Values estimated by a neural network for known or invented materials (not simulated directly).

- Fe5Ta4Hf(001) slab (space group #123): an ML model of the study of adsorption in HSE06 (starting from r2SCAN's structures) adsorption energy of N by HSE06 -2.78 eV
- V2TiO7(101) slab (space group #1): an ML model of the study of adsorption in HSE06 (starting from r2SCAN's structures) adsorption energy of H by HSE06 -0.88 eV
- HfZr2Si3 (space group I4/mmm), (001) surface: an ML model of the study of adsorption in HSE06+D4 (starting from r2SCAN's structures) adsorption energy of NH3 by HSE06+D4 -1.03 eV
- MnNbSb(103) slab (space group #129): an ML model of the study of adsorption in HSE06+D4 (starting from r2SCAN's structures) adsorption energy of H by HSE06+D4 -0.88 eV
- Ru3TcO8(011) slab (space group #71): ML-RPBE adsorption energy of S by RPBE -0.15 eV
- Nb3NaSe6(0001) slab (space group #182): ML-r2SCAN adsorption energy of F by r2SCAN 0.00 eV
- columbium(110) slab (space group #229): ML-RPBE adsorption energy of N by RPBE -2.08 eV
- Ta6Zr3N8(11-22) slab (space group #162): ML-RPBE adsorption energy of O by RPBE -2.00 eV
- GaCu14Si(100) slab (space group #38): an ML model of the study of adsorption in HSE06+D4 (starting from r2SCAN+rVV10's structures) adsorption energy of CO by HSE06+D4 -0.89 eV
- Sc2B3C (space group Fmmm), (110) surface: ML-r2SCAN adsorption energy of OH by r2SCAN -2.23 eV
- Sr2In2CuP4Au(110) slab (space group #104): ML-BEEF-vdW, on RPBE's structures adsorption energy of H by BEEF-vdW -0.24 eV
- Al3GaGe2(110) slab (space group #60): ML-RPBE adsorption energy of O by RPBE -1.36 eV
- Ga3MgSr4(100) slab (space group #25): ML-RPBE adsorption energy of O by RPBE -2.13 eV
- Al2YLa6(110) slab (space group #12): ML-r2SCAN adsorption energy of H by r2SCAN -0.96 eV
- Zr4Ge2IrPt(101) slab (space group #11): ML-RPBE adsorption energy of N by RPBE -1.68 eV
- Nb6CdRu3Rh (space group Cm), (110) surface: ML-RPBE adsorption energy of O by RPBE -1.98 eV